Machine-learning estimates, not calculations

We ran ML-predicted r2SCAN+rVV10 on SeO₂(100) covered by Ru₅Si₃(010) (remark: this method failed a lab check: work of separation) and found that its work of separation W_sep is 0.93 J/m².
When ZrSi₂(001) with a Cu(111) overlayer is calculated with ML-predicted r2SCAN+rVV10 (remark: this method has passed no lab check, and failed one on pairs that react), the work of separation W_sep is 2.8 J/m².